ML-DFT (r2SCAN) predicts that SnAuCsS$_3$(10-1) surface (C2/m) has a surface energy γ of 0.13 J m⁻².
ML-r²SCAN+rVV10 gives a ZrSiSe contact to 1L PbI$_2$ a rigid work of separation of 0.21 J m⁻².